At the ML-hybrid DFT (HSE06) level, the (010) face of CdZnMnTe₃ in Imm2 (from the bulk band edges) shows a VBM depth below vacuum of 5.84 eV.
At the ML-DFT (r2SCAN) level, amorphous Hf₁₈.₉Zr₈.₁Al₆.₆Y₅O₄₁.₁N₂₀.₂ (remark: a learned potential made the glass) shows a static k value of 21.5.
According to ML-r²SCAN+rVV10, Mg₃₂OPo₃₁ in P-43m has a G of 10.7 GPa.
At the ML model of a learned potential level, amorphous S-Te-Ge-Si (30 at.% Te, 16 at.% Ge and 11 at.% Si, balance S) shows a mass density (ρ) of 3.43 g/cm^3.
At the ML-hybrid DFT (HSE06) level, C₁₁H₁₂N₂O₄S in C2 shows an ε∞ of 2.79.
According to ML-r²SCAN+rVV10, LaYbS₃ in Pnma (absolute temperature 300 K) has a lattice thermal conductivity κl in the absence of isotopic disorder of 2.24 W m-1 K-1.
At the ML model of a learned potential level, amorphous Si₂₆Sc₇.₃Ti₃.₁Ta₁.₉O₃₇.₇N₂₄.₁ shows a mass density (ρ) of 3.27 g/cm^3.
At the ML-hybrid DFT (HSE06) level, nickel replacing cadmium in CdGeAsP in Cc (remark: further charges may be stable) shows a (0/-) CTL above the VBM of 0.66 eV.